Surrogate-model predictions for materials that may not exist

ML-r2SCAN+rVV10 with HSE06 band edges predicts that C2/c Cu6Sn5(001) on Fm-3m ZrO2(111) (remark: this method failed a lab check) has a φBp of 3.81 eV. ML-r2SCAN+rVV10 with HSE06 band edges gives an Ag (111) contact on GaSb (110) (remark: this method failed a lab check) a φBp of 0.14 eV.